# Properties predicted by machine learning for real and hypothetical materials (not simulated directly)

We ran ML-r2SCAN with hybrid band edges on a-Sm0.6Si0.4O1.7 on a GaN substrate (remark: a learned potential made the glass; this method failed a lab check; 4f levels left out) and found that its ΔEc (Sm0.6Si0.4O1.7 relative to GaN) is 2.42 eV.
When a-MgO on a Ge7Sn substrate is calculated with ML-r2SCAN with hybrid band edges (remark: a learned potential made the glass; this method failed a lab check), the ΔEc (MgO relative to Ge7Sn) is 2.73 eV.
When a-Pd0.6P0.4O2.2 on a GaN substrate is calculated with ML-r2SCAN with hybrid band edges (remark: a learned potential made the glass; this method failed a lab check), the ΔEc (Pd0.6P0.4O2.2 relative to GaN) is 0.81 eV.
When a-Al0.7Si0.3O1.65 on a Ge substrate is calculated with ML-r2SCAN with hybrid band edges (remark: a learned potential made the glass; this method failed a lab check), the ΔEc (Al0.7Si0.3O1.65 relative to Ge) is 3.42 eV.